Learned estimates of DFT results

[ML-r²SCAN with HSE06's shift] a-Se0.91Mg0.09 (remark: a learned potential made the glass; this method failed a lab check): predicted Tauc gap = 1.48 eV
[ML-r²SCAN with HSE06's shift] a-Si0.85Bi0.15O1.93 (remark: a learned potential made the glass; this method failed a lab check): predicted Tauc gap = 5.15 eV
[ML-r²SCAN with HSE06's shift] a-La0.78Y0.15Ba0.07O1.46 (remark: a learned potential made the glass; this method failed a lab check): predicted Tauc gap = 4.83 eV
[ML-r²SCAN with HSE06's shift] a-Te0.52Se0.44As0.04 (remark: a learned potential made the glass; this method failed a lab check): predicted Tauc gap = 0.71 eV
[ML-r²SCAN with HSE06's shift] amorphous Ge11Te42Se47 (remark: a learned potential made the glass; this method failed a lab check): predicted Tauc gap = 0.90 eV
[ML-r²SCAN with HSE06's shift] a-Ge0.59Se0.23As0.18 (remark: a learned potential made the glass; this method failed a lab check): predicted Tauc gap = 0.50 eV
[ML-r²SCAN with HSE06's shift] amorphous Sb27Ti53S20 (remark: a learned potential made the glass; this method failed a lab check): predicted Tauc gap = 2.28 eV
[ML-r²SCAN with HSE06's shift] a-Ti0.61Sr0.18Bi0.18Ge0.03O1.73 (remark: a learned potential made the glass; this method failed a lab check): predicted Tauc gap = 3.92 eV
[ML-r²SCAN with HSE06's shift] amorphous hafnium aluminum oxynitride (Hf0.91Al0.09O0.858N0.731) (remark: a learned potential made the glass; this method failed a lab check): predicted Tauc gap = 3.35 eV
[ML-r²SCAN with HSE06's shift] a-Si0.81Na0.19O1.72 (remark: a learned potential made the glass; this method failed a lab check): predicted Tauc gap = 6.71 eV
[ML-r²SCAN with HSE06's shift] a-Sb0.47Te0.2Ge0.19Si0.14 (remark: a learned potential made the glass; this method failed a lab check): predicted Tauc gap = 0.29 eV
[ML-r²SCAN with HSE06's shift] a-As0.57S0.43 (remark: a learned potential made the glass; this method failed a lab check): predicted Tauc gap = 1.60 eV
[ML-r²SCAN with HSE06's shift] a-Te0.49Sb0.41Ge0.1 (remark: a learned potential made the glass; this method failed a lab check): predicted Tauc gap = 0.50 eV
[ML-r²SCAN with HSE06's shift] amorphous silicon aluminum oxynitride (Si0.72Al0.28O0.475N0.923) (remark: a learned potential made the glass; this method failed a lab check): predicted Tauc gap = 4.92 eV
[ML-r²SCAN with HSE06's shift] amorphous Mo42Ti30La28 oxide (remark: a learned potential made the glass; this method failed a lab check): predicted Tauc gap = 4.13 eV
[ML-r²SCAN with HSE06's shift] a-Ga0.32Ti0.23La0.22Zr0.23O1.73 (remark: a learned potential made the glass; this method failed a lab check): predicted Tauc gap = 4.56 eV
[ML-r²SCAN with HSE06's shift] a-Nb0.53Hf0.24Al0.23O2.15 (remark: a learned potential made the glass; this method failed a lab check): predicted Tauc gap = 4.32 eV
[ML-r²SCAN with HSE06's shift] amorphous indium zirconium hafnium yttrium oxynitride (In0.61Zr0.24Hf0.11Y0.04O1.177N0.332) (remark: a learned potential made the glass; this method failed a lab check): predicted Tauc gap = 2.66 eV
[ML-r²SCAN with HSE06's shift] a-La0.68Sr0.32O1.34 (remark: a learned potential made the glass; this method failed a lab check): predicted Tauc gap = 4.53 eV
[ML-r²SCAN with HSE06's shift] amorphous S45Sn23Zn18Ga14 oxide (remark: a learned potential made the glass; this method failed a lab check): predicted Tauc gap = 4.20 eV
[ML-r²SCAN with HSE06's shift] a-Si0.63Ti0.21Al0.09La0.07O1.92 (remark: a learned potential made the glass; this method failed a lab check): predicted Tauc gap = 4.70 eV
[ML-r²SCAN with HSE06's shift] a-Zr0.83Si0.13Sr0.04O1.96 (remark: a learned potential made the glass; this method failed a lab check): predicted Tauc gap = 5.21 eV
[ML-r²SCAN with HSE06's shift] a-Al0.53Te0.47O1.73 (remark: a learned potential made the glass; this method failed a lab check): predicted Tauc gap = 3.93 eV
[ML-r²SCAN with HSE06's shift] melt-quenched amorphous Ge54S32Te14 (remark: a learned potential made the glass; this method failed a lab check): predicted Tauc gap = 0.54 eV
[ML-r²SCAN with HSE06's shift] a-Nb0.87Zr0.13O2.43 (remark: a learned potential made the glass; this method failed a lab check): predicted Tauc gap = 4.18 eV
[ML-r²SCAN with HSE06's shift] a-Si0.46Al0.44Ba0.1O1.68 (remark: a learned potential made the glass; this method failed a lab check): predicted Tauc gap = 6.37 eV
[ML-r²SCAN with HSE06's shift] a-S0.72Sb0.21P0.07 (remark: a learned potential made the glass; this method failed a lab check): predicted Tauc gap = 1.96 eV
[ML-r²SCAN with HSE06's shift] amorphous scandium hafnium lanthanum aluminum oxynitride (Sc0.29Hf0.27La0.27Al0.17O0.817N0.545) (remark: a learned potential made the glass; this method failed a lab check): predicted Tauc gap = 3.49 eV
[ML-r²SCAN with HSE06's shift] a-Al0.7Ge0.18W0.12O1.77 (remark: a learned potential made the glass; this method failed a lab check): predicted Tauc gap = 4.57 eV
[ML-r²SCAN with HSE06's shift] amorphous hafnium aluminum oxynitride (Hf0.72Al0.28O1.218N0.428) (remark: a learned potential made the glass; this method failed a lab check): predicted Tauc gap = 3.93 eV
[ML-r²SCAN with HSE06's shift] a-Bi0.68Pb0.17Ta0.15O1.56 (remark: a learned potential made the glass; this method failed a lab check): predicted Tauc gap = 3.20 eV
[ML-r²SCAN with HSE06's shift] amorphous Ge25S75 (remark: a learned potential made the glass; this method failed a lab check): predicted Tauc gap = 2.41 eV